Crystal	Space group	Theory	Total (electronic + ionic) dielectric constant
Au1 I4 O12 Tl1	C2	ML-r2SCAN and HSE06	11.2
As16 Ba16 Ca1 Ra7	P-1	ML-r2SCAN and r2SCAN+rVV10	22.6
F6 Pb1 Tc1	C2/m	ML-PBEsol+U	13.6
lead tellurite (PbTeO3)	R32	ML-r2SCAN	24.3
Bi1 La1 S9 Te4	C2/m	ML-r2SCAN and r2SCAN+rVV10	45.3
Cr2 O6 W1	P42/mnm	ML-r2SCAN+U, with HSE06's ε∞	17.4
As4 Cd1 O14 Zn3	P21	ML-r2SCAN	9.8
La1 O3 Tl1	Pnma	ML-r2SCAN+U and HSE06	30.8
Al2 S5 Se1 Zn3	R3	ML-r2SCAN+rVV10, with HSE06's ε∞	7.7
Bi1 Cl9 Er1 Y1	P21/m	ML-PBEsol+U	9.7
Li1 Se3 Ta1	C2	ML-r2SCAN+rVV10	24.3
Ba1 Pb1 S2	P-421m	ML-r2SCAN and r2SCAN+rVV10	31.6
As1 Hg1 In3 S4	P1	ML-r2SCAN+rVV10	12.3
Ba1 O5 V2	Pmmn	ML-r2SCAN+U, with HSE06's ε∞	9.8
YMgAlSe4	Imma	ML-r2SCAN and r2SCAN+rVV10	12.9
Fe1 Nb1 O8 Ti2	Amm2	ML-r2SCAN+U and HSE06	99
SrYAgS3	P21/c	ML-r2SCANh	15.0
Ba3FeNb2O9	C2/m	ML-r2SCAN+U and HSE06	43.8
O7 Rb2 Sr1 U2	I4/mmm	ML-r2SCAN+U and HSE06	16.6
Hf3 N8 O3 Sc1 Th3	C2/m	ML-r2SCAN	39.7
rhenium(VII) oxide (Re2O7)	Pna21	ML-r2SCAN+U, with HSE06's ε∞	7.0
Co1 Nb1 O10 Ti2 V1	P-1	ML-r2SCAN+U and HSE06	44.6
Ag4 F10 Mg3	C2	ML-r2SCAN and HSE06	9.5
Ba2 I3 Li1 N2 Zr1	Fd-3m	ML-r2SCAN	20.9
Cu1 O6 Si2 Zn1	C2/c	ML-r2SCAN+U, with HSE06's ε∞	7.0
Cl3 O2 Re2	Cc	ML-r2SCAN+U and HSE06	7.6
Rb2TcF6	P-3m1	ML-r2SCAN	6.15
Li6 S2 Te1	I4/mmm	ML-r2SCAN	10.3
Fe1 O6 Sc1 Sr1	P312	ML-r2SCAN+U and PBEsol+U	20.0
Cs4 Ga1 Mn3 N3 Sb2	P-1	ML-r2SCAN+rVV10 and HSE06	10.6
Cu1 Ga1 N2 O8 Sr2	R3m	ML-r2SCAN+U and HSE06	11.1
warwickite MgScO(BO3)	-	ML-HSE06	11.3